Task: estimate the ML-r2SCAN meta-GGA result for Fe3BeSr3Sb6 in P4mm.
Answer: bulk modulus 49.1 GPa

Q: What does an ML model of a calculation of effective masses (r²SCAN on HSE06's structure, without spin-orbit coupling) give for Yb2Sn2O7 in P41212?
A: The average hole effective mass is 13.7 mₑ.